According to ML-r2SCAN+rVV10, amorphous Si0.815C0.185:H (8 at.% H, ρ = 2.123 g/cm³) (remark: a learned potential made the glass) has an energy of formation ΔEf of 0.30 eV per atom. At the ML-r2SCAN+rVV10 level, bilayer ScSnS4 (remark: this method failed a lab check) shows a W_sep of 0.297 J m⁻². At the ML-r2SCAN meta-GGA level, the interchange of one Ga atom and one P atom in Y2Rh4GaP3 [P-4m2, No. 115] (charge: 0) shows an antisite pair formation energy (nearby sites) of 0.17 eV. At the ML-r2SCAN meta-GGA level, Pr11YIn10Co2Ni4 [Cm] shows a room-temperature resistivity of 151 μΩ cm. According to ML-r2SCAN+rVV10 with HSE06 band edges, V (110)/WO3 (001) has an n-type Schottky barrier of -0.01 eV. According to ML-r2SCAN+rVV10, Rb3Li7In21AgS16 [C2/c, No. 15] has an electron effective mass of 0.44 mₑ. At the ML-r2SCAN, quasi-harmonic to first order level, SrZn3O4 [Cm, No. 8] shows a mean linear thermal expansion coefficient at 300 K from r2SCAN of 6.1 ppm/K. At the ML-RPBE level, PbMgNiO4(0 0 1) surface [Imma, No. 74] shows a *CO adsorption energy ΔE from RPBE of -0.57 eV.